| formula | method | energy per unit interface area [J m⁻²] |
|---|---|---|
| WB2 on InP(001) | ML-r²SCAN | 1.60 |
| MgY on SiGe(001) | ML-r²SCAN | -1.25 |
| Mo3Ge/AlGaN2(0001) metal-semiconductor junction | ML-r²SCAN | 1.86 |
| Yb3Ge5/β-Ga2O3(001) metal-semiconductor junction | ML-r²SCAN | -1.65 |
| NbCrN/Si(001) metal-semiconductor junction | ML-r²SCAN | 0.71 |
| TiRu/Si(001) metal-semiconductor junction | ML-r²SCAN | 0.98 |
| WB2/6H-SiC(0001) metal-semiconductor junction | ML-r²SCAN | 1.37 |
| TiC on In2AsP(110) | ML-r²SCAN | 0.72 |
| Nb4N5/BAs(110) metal-semiconductor junction | ML-r²SCAN | 1.94 |
| Lu/Si(110) metal-semiconductor junction, with segregated Hf | ML-r²SCAN | -1.51 |
| ScNiGa2/AlSb(110) metal-semiconductor junction | ML-r²SCAN | 0.70 |
| Hf5Si3/Si(111) metal-semiconductor junction, with segregated Pt | ML-r²SCAN | 0.37 |